Estimated by a model fitted to DFT

At the ML-estimated HSE06 level, a defect pair of a substitutional S impurity at the As site and H in an interstitial position (S_As–H_i) in cubic BAs (F-43m, no. 216) (remark: shallow levels aren't counted) shows a transition level above valence band (+1/0) of 0.12 eV. At the ML-predicted HSE06 level, a defect pair of a substitutional C impurity at the Zr site and Cr in an interstitial position (C_Zr–Cr_i) in monoclinic ZrO2 shows a binding energy (positive if they attract) (C_Zr(0) + Cr_i(+1) → C_Zr–Cr_i(+1)) of 1.7 eV.